crystal; theory; remark; static dielectric constant
amorphous As33Se55S12; ML-r2SCAN meta-GGA; a learned potential made the glass; 10